Compound  Symmetry  Theory  Result
Tc₂Pt  Pna2₁  ML-DFT (r2SCAN)  ħω_p (r²SCAN) 3.90 eV
Ca₈Ni₂Au  C2/m  ML-DFT (r2SCAN)  plasma frequency 2.59 eV
AlInIr  F-43m  ML-DFT (r2SCAN)  plasma frequency 7.10 eV
Nb₂PtHf₉  P4/mmm  ML-DFT (r2SCAN)  plasma frequency 3.50 eV